Predictions of a model fitted to DFT:

When Al5In3P8 [R3m] is calculated with ML-r²SCAN+rVV10, the single-crystal elastic constant C33 is 157 GPa.

When monoclinic Rh4Al5Si [C2/m] is calculated with ML-DFT (r2SCAN), the single-crystal elastic constant C33 is 278 GPa.

We ran ML-DFT (r2SCAN) on rhombohedral Sr7Ag4Si9 [R3m] and found that its single-crystal elastic constant C33 is 99 GPa.

When tetragonal TiTa2Mn [P4mm] is calculated with ML-DFT (r2SCAN), the single-crystal elastic constant C33 is 300 GPa.

We ran ML-DFT (r2SCAN) on orthorhombic BaNi2Al3 [Cmcm] and found that its single-crystal elastic constant C33 is 199 GPa.

We ran ML-DFT (r2SCAN) on tetragonal Zr2CoB2Sb4Pt11 [P4mm] and found that its single-crystal elastic constant C33 is 247 GPa.

We ran ML-DFT (r2SCAN) on tetragonal Zr12TaIn3 [P4/mmm] and found that its single-crystal elastic constant C33 is 142 GPa.

We ran ML-DFT (r2SCAN) on RbFeAs [P4/nmm] and found that its single-crystal elastic constant C33 is 29 GPa.

We ran ML-DFT (r2SCAN) on trigonal MgThN2 [P3m1] and found that its single-crystal elastic constant C33 is 196 GPa.

We ran ML-DFT (r2SCAN) on YZr5Cr6P8 [C2/m] and found that its single-crystal elastic constant C33 is 226 GPa.

When monoclinic La6YPd [C2/c] is calculated with ML-DFT (r2SCAN), the single-crystal elastic constant C33 is 49 GPa.

When triclinic Ti14H9AuN6S [P-1] is calculated with ML-r²SCAN+rVV10, the single-crystal elastic constant C33 is 267 GPa.